Estimates, from a fitted model

ML-estimated Debye θ [K]:
ScZrTi (Im-3m) | 284
Fe2PdC2 | 402
Li<sub>4</sub>Ag<sub>2</sub>SeS<sub>2</sub> | 285
CeCu2Si0.2Ge1.8 | 319
Ba<sub>4</sub>Sn<sub>5</sub> | 172
YZrTiV | 248
La<sub>3</sub>Ge<sub>4</sub>Pt<sub>4</sub> | 232
PrAs5 | 250